According to ML-r2SCAN+rVV10 with HSE06 band edges, cubic HfPdSn (110) contacted by orthorhombic PdSi (011) (remark: this method failed a lab check) has an electron barrier of 0.19 eV. At the ML-r2SCAN+rVV10 with HSE06 band edges level, rhombohedral AlF3 (01-12) contacted by bcc Na (110) (remark: this method failed a lab check) shows an electron barrier of 1.82 eV. At the ML-r2SCAN+rVV10 with HSE06 band edges level, Fm-3m Rh(100) on Pnnm RuSb2(010) (remark: this method failed a lab check) shows an electron barrier of -0.07 eV. At the ML-r2SCAN+rVV10 with HSE06 band edges level, P63/mmc Zr2InN(0001) on I-43d Bi4Si3O12(100) (remark: this method failed a lab check) shows an electron barrier of 2.21 eV. According to ML-r2SCAN+rVV10 with HSE06 band edges, orthorhombic AgCu2PS4 (010) contacted by cubic NbO (110) (remark: this method failed a lab check) has an electron barrier of 1.53 eV. At the ML-r2SCAN+rVV10 with HSE06 band edges level, Pm-3n W(110) on P21/c ZrO2(110) (remark: this method failed a lab check) shows an electron barrier of 1.27 eV. According to ML-r2SCAN+rVV10 with HSE06 band edges, P4/mmm NbRu(101) on Pnma Sb2Se3(100) (remark: this method failed a lab check) has an electron barrier of 0.63 eV. According to ML-r2SCAN+rVV10 with HSE06 band edges, rhombohedral CsICl2 (11-20) contacted by tetragonal TiSb2 (110), coincidence cell 2 (remark: this method failed a lab check) has an electron barrier of 1.39 eV. At the ML-r2SCAN+rVV10 with HSE06 band edges level, GdS (0001) [P6_3/mmc] contacted by fcc Au (100) (remark: this method failed a lab check; 4f levels left out) shows an electron barrier of 1.12 eV. According to ML-r2SCAN+rVV10 with HSE06 band edges, tetragonal SrMoO4 (001) contacted by cubic TaIr3 (110) (remark: this method failed a lab check) has an electron barrier of 0.84 eV. According to ML-r2SCAN+rVV10 with HSE06 band edges, I41md NbP(001) on Pm-3m RbGeI3(100) (remark: this method failed a lab check) has an electron barrier of 0.74 eV. At the ML-r2SCAN+rVV10 with HSE06 band edges level, orthorhombic GeAsSe (001) contacted by tetragonal MoSi2 (001) (remark: this method failed a lab check) shows an electron barrier of 0.87 eV.